Values estimated by a neural network (not simulated directly)

formula & theory & remark & work of separation W_sep [J/m^2] \\
\hline
bilayer AgGaP₂Se₆ & ML-r2SCAN+rVV10 & this method failed a lab check & 0.266 \\
bilayer NiBr₂ & ML-r2SCAN+rVV10 & this method failed a lab check & 0.220 \\
bilayer Bi₃S₄ & ML-r2SCAN+rVV10 & this method failed a lab check & 0.317 \\
bilayer PdCl₂ & ML-r2SCAN+rVV10 & this method failed a lab check & 0.258 \\
bilayer MgB₂Se₆ & ML-r2SCAN+rVV10 & this method failed a lab check & 0.264 \\
bilayer NbCoS₂ & ML-r2SCAN+rVV10 & this method failed a lab check & 0.389 \\
bilayer TaTe2 & ML-r2SCAN+rVV10 & this method failed a lab check & 0.413 \\
bilayer MgSe2 & ML-r2SCAN+rVV10 & this method failed a lab check & 0.295 \\
bilayer Ni₂PTe₂ & ML-r2SCAN+rVV10 & this method failed a lab check & 0.361 \\
bilayer GaSiTe3 & ML-r2SCAN+rVV10 & this method failed a lab check & 0.271 \\
bilayer AuI & ML-r2SCAN+rVV10 & this method failed a lab check & 0.262 \\
bilayer Nb₄Ni₂PdSe₁₂ & ML-r2SCAN+rVV10 & this method failed a lab check & 0.347 \\
bilayer SnBr₄O₁₂ & ML-r2SCAN+rVV10 & this method failed a lab check & 0.456 \\
bilayer AgRe₂O₄F₇ & ML-r2SCAN+rVV10 & this method failed a lab check & 0.306 \\
bilayer LuBr₃ & ML-r2SCAN+rVV10 & this method failed a lab check & 0.180 \\
bilayer AlInS₃ & ML-r2SCAN+rVV10 & this method failed a lab check & 0.270 \\
bilayer CrBi₂S₇ & ML-r2SCAN+rVV10 & this method failed a lab check & 0.357 \\
bilayer RuOCl₂ & ML-r2SCAN+rVV10 & this method failed a lab check & 0.270 \\
bilayer Ge₂S₅ & ML-r2SCAN+rVV10 & this method failed a lab check & 0.243 \\
bilayer YCI & ML-r2SCAN+rVV10 & this method failed a lab check & 0.238 \\
bilayer PdS₂ & ML-r2SCAN+rVV10 & this method failed a lab check & 0.400 \\
bilayer MnC₄N₂H₈O₄ & ML-r2SCAN+rVV10 & this method failed a lab check & 0.411 \\
bilayer Ta₂Pd₃S₅ & ML-r2SCAN+rVV10 & this method failed a lab check & 0.381 \\
bilayer MgTeO3(H2O) & ML-r2SCAN+rVV10 & this method failed a lab check & 0.389 \\
bilayer MnPS3 & ML-r2SCAN+rVV10 & this method failed a lab check & 0.247 \\
bilayer Ta₂PtS₆ & ML-r2SCAN+rVV10 & this method failed a lab check & 0.342 \\
bilayer KF(H₂O)₂ & ML-r2SCAN+rVV10 & this method failed a lab check & 0.563 \\
bilayer GaSiI & ML-r2SCAN+rVV10 & this method failed a lab check & 0.237 \\
bilayer ZrTiS4 & ML-r2SCAN+rVV10 & this method failed a lab check & 0.296 \\
bilayer ThTe₃ & ML-r2SCAN+rVV10 & this method failed a lab check & 0.294 \\
bilayer AgNH3Br & ML-r2SCAN+rVV10 & this method failed a lab check & 0.325 \\
bilayer Nb₂GeTe₄ & ML-r2SCAN+rVV10 & this method failed a lab check & 0.328 \\